All results below come from a machine-learned surrogate that estimates what the named method would give; none is a calculation or measurement. Some random noise has been added.

In ML-HSE06, the defect-pair binding energy associated with a defect pair in AlAs with one N atom in an interstitial position next to one S atom in an interstitial position (remark: all defects neutral) is 0.8 eV.
Applied to a complex of a single Pd interstitial and a single Ag interstitial at nearest-neighbour separation in silicon, ML-HSE06 gives the pair dissociation energy (energy needed to split the neutral pair into isolated neutral defects) as 1.27 eV.
Checked the ML-r2SCAN segregation energy (minimum dopant energy over interface sites minus its energy within the semiconductor) for the Be-on-Si substitution at the boundary between Si(111) and a film of Er5Si3 (remark: an idealized interface) and got -1.8 eV.
According to ML-r2SCAN, the minimum segregation energy (interface minus semiconductor interior, at the most favourable site) for an interstitial Ta atom at the buried interface of CoSi-covered Ge(001) (remark: an idealized interface) equals -3.5 eV.
Method: ML-r2SCAN; property: dopant segregation energy; structure: the Al_i defect at the buried interface of Zn-covered Ge(001) (remark: an idealized interface); value: about -2.49 eV.
